# Neural-network predictions for possibly hypothetical materials

ML-r²SCAN predicts that Al2Bi6GeMn3S13 in I-42d, No. 122 has a phonon free energy Fph(100 K) of 26.8 meV per atom.

ML-r2SCAN with spin–orbit coupling gives ClLiO2Sr2 in R-3m, No. 166 a k-linear conduction-band spin-splitting coefficient of 0.0000 eV Å.

ML-r²SCAN gives CaVRh in P4/nmm an elastic constant C33 of 71 GPa.

ML-HSE06 with spin–orbit coupling gives the HgxCd1−xSe (x = 0.375)/In0.5Ga0.5As0.8125P0.1875 heterojunction grown on GaSb(001) an estimated bandgap of Hg0.375Cd0.625Se of 0.64 eV.

ML-r²SCAN gives AgAu3Ba in Cmcm, No. 63 an absorption cross section per particle volume (C_abs/V) for a small sphere immersed in water, 400 to 700 nm of 25.0 μm²/μm³.

ML-r²SCAN predicts that BiPSc4SeTe3 in P2/m, No. 10 has an elastic constant C13 of 35 GPa.

ML-r²SCAN gives the (100) surface of SrZnF4 in Cmc21 an estimated energy gap at the surface of 5.08 eV.

ML-r²SCAN predicts that CaIn2O2 in Cm, No. 8 has a reflectance at a wavelength of 550 nm of 39.7 %.